Machine-learning estimates, not calculations

P2₁/m NbSe₃(001)/C2/m CoGe(100); ML-estimated r2SCAN+rVV10; separation work 1.1 J/m^2
I4/mcm W5Si3(101) on P4/mmm CoPt(101); ML-estimated r2SCAN+rVV10; separation work 4.32 J/m^2
F4̄3m CdS(111)A/P6̄2m CaAgP(101̄0); ML-estimated r2SCAN+rVV10; separation work 1.52 J/m^2
P-31c Ti3O(0001) on P63/mmc TaS2(0001); ML-estimated r2SCAN+rVV10; separation work 3.41 J/m^2
Pm-3m TiIr3(111) on R-3m Bi2Se3(0001); ML-estimated r2SCAN+rVV10 (remark: this method failed a lab check: work of separation); separation work 1.81 J/m^2
Pm3̄m FeNi₃(111)/R3̄c AlF₃(0001); ML-estimated r2SCAN+rVV10 (remark: this method failed a lab check: work of separation); separation work 0.57 J/m^2
Pm3̄n Cr₃Si(100)/Pm3̄m YMg(111); ML-estimated r2SCAN+rVV10; separation work 2.88 J/m^2
Pm3̄m Rb₃AuO(110)/I4₁/a CaWO₄(001); ML-estimated r2SCAN+rVV10; separation work 0.36 J/m^2
Pm3̄n Nb₃Sn(110)/Fm3̄m SrO(100); ML-estimated r2SCAN+rVV10 (remark: this method failed a lab check: work of separation); separation work 1.61 J/m^2
I4/mmm In(110)/Cmcm Sr₂Ta₂O₇(010); ML-estimated r2SCAN+rVV10 (remark: this method failed a lab check: work of separation); separation work 0.44 J/m^2
Fm-3m Pt(100) on Pbcn FeAl3Si2(100); ML-estimated r2SCAN+rVV10; separation work 5.04 J/m^2
I4₁md NbP(001)/Pca2₁ HfO₂(110); ML-estimated r2SCAN+rVV10 (remark: this method failed a lab check: work of separation); separation work 2.35 J/m^2
Pm3̄m Cu₃Au(110)/Fm3̄m BaF₂(111); ML-estimated r2SCAN+rVV10 (remark: this method failed a lab check: work of separation); separation work 0.69 J/m^2
Pnma IrGe(101)/R3̄m KNdTe₂(101̄1); ML-estimated r2SCAN+rVV10 (remark: this method failed a lab check: work of separation); separation work 1 J/m^2
P4/mmm TiAl(110) on Pnma LaScO3(001); ML-estimated r2SCAN+rVV10 (remark: this method failed a lab check: work of separation); separation work 1.65 J/m^2
Ta(110) on ZrC(110) (rock salt structure); ML-estimated r2SCAN+rVV10 (remark: this method has passed no lab check, and failed one on pairs that react); ideal work of separation (W_sep) 4.87 J/m^2
Hf(0001) on Al-ended LiAlO2(101) (γ-LiAlO2 structure); ML-estimated r2SCAN+rVV10 (remark: this method failed a lab check: a work of adhesion's change between two substrates); ideal work of separation (W_sep) 2.36 J/m^2
Al(001)/GaPO₄(011̄2) (berlinite type) interface; ML-estimated r2SCAN+rVV10 (remark: this method failed a lab check: a work of adhesion's change between two substrates); ideal work of separation (W_sep) 1.17 J/m^2
K(110)/SrHfO₃(001) (orthorhombic perovskite type) interface; ML-estimated r2SCAN+rVV10 (remark: this method failed a lab check: a work of adhesion's change between two substrates); ideal work of separation (W_sep) 0.57 J/m^2
Fm3̄m Cu(100)/I4₁/amd TiO₂(112); ML-estimated r2SCAN+rVV10 (remark: this method failed a lab check: work of separation); separation work 0.84 J/m^2
Im3̄m Mo(100)/Pmn2₁ Cu₂CdSiSe₄(010); ML-estimated r2SCAN+rVV10 (remark: this method failed a lab check: work of separation); separation work 2.55 J/m^2
P63/mmc Sr(0001) on R-3m Sb2Te3(0001); ML-estimated r2SCAN+rVV10 (remark: this method failed a lab check: work of separation); separation work 1.49 J/m^2
P63/mmc NiSb(0001) on P42/mnm TaO2(100); ML-estimated r2SCAN+rVV10; separation work 1.59 J/m^2
I4/mcm Fe₂B(001)/Pnnm CaBr₂(010); ML-estimated r2SCAN+rVV10 (remark: this method failed a lab check: work of separation); separation work 0.67 J/m^2